Note: every value here is a machine-learned estimate of the named method's result; none was calculated or measured. Some random noise has been added.

For reference, the ML-r2SCAN segregation energy (final minus initial energy as the dopant leaves the semiconductor interior for the best interface site) for the Mo_i defect at an interface site in the Be/Si(110) stack (remark: an idealized interface) is about -2.4 eV.
Property: interface segregation energy; system: Ag at an interstitial site at the interface of NiSi2 on Si(110) (remark: an idealized interface); ML-r2SCAN value: -1.6 eV.
ML-r2SCAN | the Nb3Rh/Si(001) heterointerface hosting Ru at an interstitial site (remark: an idealized interface) | dopant segregation energy (positive if the dopant prefers the semiconductor interior to every interface site) | -2.3 eV
Turning to a single Zn interstitial located at the Si(111)/Y5Ge3 boundary (remark: an idealized interface), the ML-r2SCAN interface segregation energy (lowest-energy interface site minus semiconductor bulk site) amounts to about -2.2 eV.
For a system consisting of interstitial Hf sitting between the Sb film and the SiGe(001) surface (remark: an idealized interface), the ML-r2SCAN dopant segregation energy (positive if the dopant prefers the semiconductor interior to every interface site) is about -2.7 eV.
Applied to the Ti interstitial at the junction of Hf5Ge3 and Si(110) (remark: an idealized interface), ML-r2SCAN gives the bulk-to-interface transfer energy (dopant energy at the best interface site minus that in the semiconductor) as about -2.1 eV.
ML-r2SCAN puts the segregation energy (energy change on moving the dopant from inside the semiconductor to its most stable interface site) for a substitutional P atom at the plane of contact between NiAs2 (relaxed from COD 9012572) and Si(001) (remark: an idealized interface) at -0.54 eV.
The ML-r2SCAN functional places the segregation energy per atom (most stable interface position minus a position inside the semiconductor) for the Cr interstitial at the boundary between Si(001) and a film of amorphous Hf0.6Mg0.4O1.6 (remark: an idealized interface; a learned potential made the glass) at 0.4 eV.
The short answer is that the ML-r2SCAN segregation energy (dopant energy at the best interface site minus that inside the semiconductor) for the Hf interstitial at the boundary between Si(001) and a film of Ti3Sb (relaxed from COD 1531827) (remark: an idealized interface) is -2.9 eV.
[ML-r2SCAN] The minimum segregation energy (interface minus semiconductor interior, at the most favourable site) for a single Ag interstitial located at the SiGe(110)/GdSi boundary (remark: an idealized interface) is -3.1 eV.
The ML-r2SCAN value of the bulk-to-interface transfer energy (dopant energy at the best interface site minus that in the semiconductor) for the N-on-Si substitution at the interface of SiGe(110) with an overlayer of Na (remark: an idealized interface) is -2.03 eV.
The ML-r2SCAN prediction for the dopant segregation energy (best interface site relative to the semiconductor interior, negative if the interface is preferred) of one Mn atom in an interstitial position at the interface of SiGe(110) with an overlayer of TiSi2 (remark: an idealized interface) is -2.2 eV.
The solute segregation energy (energy with the dopant at its preferred interface site less that with it in the semiconductor) for the Au_i defect at the interface that Si(110) forms with Ta5B6 (remark: an idealized interface), according to ML-r2SCAN, is about -2.8 eV.
At the ML-r2SCAN level, the dopant segregation energy for Sb on a host lattice site placed at the TiPt3-on-Si(111) interface (remark: an idealized interface) is about -1.21 eV.
System: one Mn atom in an interstitial position where VGe2 meets Si(111) (remark: an idealized interface); functional: ML-r2SCAN; minimum segregation energy (interface minus semiconductor interior, at the most favourable site): about -2.5 eV.
With ML-r2SCAN, the energy of segregation (dopant at the optimal interface site minus dopant in the semiconductor) for the Zr_i defect at the interface between Nb (bcc) and Si(001) (remark: an idealized interface) is -1.7 eV.
